Machine-learning estimates for real and hypothetical materials

- KRbNaAs (C2/m, no. 12): ML-r2SCAN+rVV10 average electron effective mass 0.165 m_0
- BaMnF$_6$ (Fm$\bar{3}$m, no. 225): ML-r2SCAN+U+rVV10 average electron effective mass 5.4 m_0
- Rb$_7$VCrO$_{25}$ (I4/mcm, no. 140): ML-r2SCAN meta-GGA average electron effective mass 18.7 m_0
- TlAuNpS$_3$ (Cmcm, no. 63): ML-r2SCAN meta-GGA average electron effective mass 3.9 m_0
- C$_{24}$H$_{26}$N$_8$ (P$\bar{1}$, no. 2): ML-r2SCAN+rVV10 average electron effective mass 5.7 m_0
- LiLaBi$_4$O$_{12}$ (P2$_1$/m, no. 11): ML-r2SCAN+rVV10 average electron effective mass 0.40 m_0
- LiMgAsS4 (I-4): ML-r2SCAN meta-GGA average electron effective mass 1.32 m_0
- CoGe$_4$H$_{28}$C$_{28}$N$_7$Cl$_4$ (P2, no. 3): ML-r2SCAN+rVV10 average electron effective mass 10.2 m_0
- Ba$_2$CoPdO$_6$ (C2/m, no. 12): ML-r2SCAN+U average electron effective mass 13.3 m_0
- Si$_{14}$H$_{26}$N$_4$ (P$\bar{1}$, no. 2): ML-r2SCAN+rVV10 average electron effective mass 1.64 m_0
- Ca$_2$Ni$_3$O$_8$ (C2/m, no. 12): ML-r2SCAN+U average electron effective mass 2.38 m_0
- MgSnSe$_2$ (Pnma, no. 62): ML-r2SCAN+rVV10 average electron effective mass 0.44 m_0